Source of all values: a machine-learned model estimating the named method's output, not calculations or measurements. Some random noise has been added.

The neutral-state binding energy obtained with ML-predicted HSE06 for GaN with one Cu atom in an interstitial position sitting right next to the H-on-N substitution is about 2.7 eV.
Question: For one Cr atom in an interstitial position and one O atom in an interstitial position on neighbouring sites in β-Si3N4, what is the binding energy (separated minus paired, all defects neutral) in ML-predicted HSE06? Answer: 5.3 eV.
The ML-predicted HSE06 value of the binding energy (cost of moving the two defects far apart, all species neutral) for rock-salt MgO containing Zr on the Mg sublattice and substitutional Ca on the Mg site as nearest neighbours is 1.0 eV.
We report the ML-predicted HSE06 pair stabilization energy (energy saved by combining two neutral defects into a neutral complex) for zinc-blende GaSb with the Cl_i defect sitting right next to interstitial Co as 1.1 eV.
